A vacant O site (Vac_{O}) in Bi3O2Se3 (I4/mmm) was studied in ML-HSE06 (remark: further charges may be stable), where its ε(+/0) − Ev equals 0.69 eV.
Si on Ga's site in AuGa2N3 (Cmc21) was studied in ML-DD-RSH-CAM (remark: further charges may be stable), where its ε(+/0) − Ev equals 1.56 eV.
Sn incorporated on the In sublattice (Sn_{In}) in copper indium sulfide (CuInS2) (I-42d) was studied in ML-r²SCAN with HSE06 band edges (remark: further charges may be stable), where its ε(+/0) − Ev equals 1.13 eV.
Within ML-HSE06, Zn on Ag's site in AgZnInS3 (Cm) (remark: further charges may be stable) is found to have an ε(+/0) − Ev of 1.50 eV.
Within ML-r²SCAN with HSE06 band edges, interstitial H in K3Tl9In3GaSe16 (P312) (remark: further charges may be stable) is found to have an ε(+/0) − Ev of 0.92 eV.
Te on As's site in Cu6Zn3As4S12 (R3) was studied in ML-HSE06 (remark: further charges may be stable), where its ε(+/0) − Ev equals 0.56 eV.
Within ML-r²SCAN with HSE06 band edges, a Sc antisite on the Si site (Sc_{Si}) in Ca3LaScSiWO11 (R3m) (remark: further charges may be stable) is found to have an ε(+/0) − Ev of 0.60 eV.
A Se antisite on the La site (Se_{La}) in LaScSe3 (P21/m) was studied in ML-r²SCAN+rVV10 with HSE06 band edges (remark: further charges may be stable), where its ε(+/0) − Ev equals 0.35 eV.
Interstitial O (O_{i}) in GaZr2NbO8 (I-42m) was studied in ML-r²SCAN+rVV10 with HSE06 band edges (remark: further charges may be stable), where its ε(+/0) − Ev equals 1.17 eV.
Cu at an interstitial site (Cu_{i}) in iridium trifluoride (IrF3) (R-3c) was studied in ML-r²SCAN with HSE06 band edges (remark: further charges may be stable), where its ε(+/0) − Ev equals 2.20 eV.
Within ML-HSE06, Sb incorporated on the Ge sublattice (Sb_{Ge}) in BaGeSiS4 (P21/m) (remark: further charges may be stable) is found to have an ε(+/0) − Ev of 2.19 eV.
Cl incorporated on the O sublattice (Cl_{O}) in Ag2SrMnO4 (P1) was studied in ML-r²SCAN with HSE06 band edges (remark: further charges may be stable), where its ε(+/0) − Ev equals 1.12 eV.
Within ML-r²SCAN with HSE06 band edges, a Nb antisite on the Li site (Nb_{Li}) in lithium orthoniobate (Li3NbO4) (C2/c) (remark: further charges may be stable) is found to have an ε(+/0) − Ev of 4.26 eV.
W incorporated on the Nb sublattice (W_{Nb}) in Ba2Nb2O7 (Cmc21) was studied in ML-HSE06 (remark: further charges may be stable), where its ε(+/0) − Ev equals 3.74 eV.
Si incorporated on the vanadium sublattice (Si_{V}) in yttrium orthovanadate (YVO4) (I41/a) was studied in ML-HSE06 (remark: further charges may be stable), where its ε(+/0) − Ev equals 0.72 eV.
Within ML-HSE06, a Bi antisite on the Na site (Bi_{Na}) in Na3BiO3 (I-43m) (remark: further charges may be stable) is found to have an ε(+/0) − Ev of 2.27 eV.
Within ML-HSE06, interstitial Sn (Sn_{i}) in GaSnTaO6 (P2/c) (remark: further charges may be stable) is found to have an ε(+/0) − Ev of 4.04 eV.
F incorporated on the O sublattice (F_{O}) in KNa2BO3 (Pmmn) was studied in ML-r²SCAN with HSE06 band edges (remark: further charges may be stable), where its ε(+/0) − Ev equals 4.03 eV.
Within ML-DD-RSH-CAM, a vacant O site (Va_{O}) in Ga4V2O11 (R32) (remark: further charges may be stable) is found to have an ε(+/0) − Ev of 5.31 eV.
Within ML-HSE06, S incorporated on the P sublattice (S_{P}) in Sr3P4 (Fdd2) (remark: further charges may be stable) is found to have an ε(+/0) − Ev of 0.59 eV.
Within ML-HSE06, H at an interstitial site (H_{i}) in orthorhombic arsenic pentoxide (remark: further charges may be stable) is found to have an ε(+/0) − Ev of 3.59 eV.
Cl incorporated on the O sublattice (Cl_{O}) in CaY2O4 (Cmcm) was studied in ML-HSE06 (remark: further charges may be stable), where its ε(+/0) − Ev equals 4.68 eV.
P incorporated on the Si sublattice (P_{Si}) in ordered TiPtSn0.5Si0.5 (Pm) was studied in ML-HSE06 (remark: further charges may be stable), where its ε(+/0) − Ev equals 1.33 eV.
A F antisite on the O site (F_{O}) in calcium vanadate fluorapatite (Ca5V3O12F) was studied in ML-r²SCAN with HSE06 band edges (remark: further charges may be stable), where its ε(+/0) − Ev equals 3.62 eV.
F on Se's site in Zr3Sn2Se8 (C2/m) was studied in ML-HSE06 (remark: further charges may be stable), where its ε(+/0) − Ev equals 0.88 eV.
Within ML-HSE06, F incorporated on the S sublattice (F_{S}) in CaSc2S4 (Pnma) (remark: further charges may be stable) is found to have an ε(+/0) − Ev of 2.27 eV.
Si incorporated on the B sublattice (Si_{B}) in Ra3(BO3)P (P63/mmc) was studied in ML-DD-RSH-CAM (remark: further charges may be stable), where its ε(+/0) − Ev equals 0.99 eV.
Within ML-DD-RSH-CAM, H at an interstitial site (H_{i}) in AlV3O9 (C2/c) (remark: further charges may be stable) is found to have an ε(+/0) − Ev of 2.66 eV.
F vacancy in LiZn2F5 (Cmcm) was studied in ML-DD-RSH-CAM (remark: further charges may be stable), where its ε(+/0) − Ev equals 8.06 eV.
Cu incorporated on the Zn sublattice (Cu_{Zn}) in zinc oxide (ZnO) (P63mc) was studied in ML-PBE0 (remark: further charges may be stable), where its ε(+/0) − Ev equals 0.67 eV.
Zn incorporated on the Cu sublattice (Zn_{Cu}) in FeCuSF (P4/nmm) was studied in ML-HSE06 (remark: further charges may be stable), where its ε(+/0) − Ev equals 1.47 eV.
Within ML-HSE06, P incorporated on the Se sublattice (P_{Se}) in W2MoSe6 (P-6m2) (remark: further charges may be stable) is found to have an ε(+/0) − Ev of 0.01 eV.